At the ML-r²SCAN level, double perovskite Sr2NiWO6 in I4/m (T = 300 K) shows an isotopically pure lattice thermal conductivity of 2.79 W/(m K).

According to ML-r²SCAN, Rb6LaSb3 in P2/m has a mean lattice thermal conductivity with one isotope of each element at 300 K by the Boltzmann equation in r2SCAN of 0.36 W/(m K).

At the ML-r²SCAN level, BaLaInO4 in P212121 (at 300 K) shows an isotopically pure lattice thermal conductivity of 1.99 W/(m K).

According to ML-r2SCAN+U, Sr3Fe3TaSi2O14 in P321 (at 300 K) has an isotopically pure lattice thermal conductivity of 1.23 W/(m K).

At the ML-r²SCAN level, Zn2Ga3SiSb4As3 in Amm2 (T = 300 K) shows an isotopically pure lattice thermal conductivity of 13.1 W/(m K).

According to ML-r²SCAN, Ag3V(SO4)3 in P-1 (T = 300 K) has an isotopically pure lattice thermal conductivity of 0.70 W/(m K).

According to ML-r²SCAN, CsSr3H7 in P42/mnm has a mean lattice thermal conductivity with one isotope of each element at 300 K by the Boltzmann equation in r2SCAN of 3.7 W/(m K).

At the ML-r²SCAN level, LiAg2AsTeS3 in Pmn21 shows a mean lattice thermal conductivity with one isotope of each element at 300 K by the Boltzmann equation in r2SCAN of 0.51 W/(m K).

At the ML-r2SCAN+rVV10 level, Cs3SmBr6 in R-3 (T = 300 K) shows an isotopically pure lattice thermal conductivity of 0.301 W/(m K).

According to ML-r²SCAN, BaCaMgAs4 in P-421m (T = 300 K) has an isotopically pure lattice thermal conductivity of 1.69 W/(m K).

At the ML-r²SCAN level, Sn2PtO4 in P42/mbc shows a mean lattice thermal conductivity with one isotope of each element at 300 K by the Boltzmann equation in r2SCAN of 7.8 W/(m K).

At the ML-r²SCAN level, MgCo2SnS6 in R3 (at 300 K) shows an isotopically pure lattice thermal conductivity of 9.4 W/(m K).

At the ML-r2SCAN+rVV10 level, BaCdTe2 in I4/mcm (temperature: 300) shows a mean lattice thermal conductivity with one isotope of each element at 300 K by the Boltzmann equation in r2SCAN of 1.08 W/(m K).

According to ML-r²SCAN, Nb4Pt4In3Ga in P-43m (temperature: 300) has a mean lattice thermal conductivity with one isotope of each element at 300 K by the Boltzmann equation in r2SCAN of 14.5 W/(m K).

At the ML-r2SCAN+rVV10 level, Sr2PbO4 in P21/c (temperature: 300) shows a mean lattice thermal conductivity with one isotope of each element at 300 K by the Boltzmann equation in r2SCAN of 1.82 W/(m K).

According to ML-r²SCAN, Pr3SbPtSe4 in C2 (temperature: 300) has a mean lattice thermal conductivity with one isotope of each element at 300 K by the Boltzmann equation in r2SCAN of 0.98 W/(m K).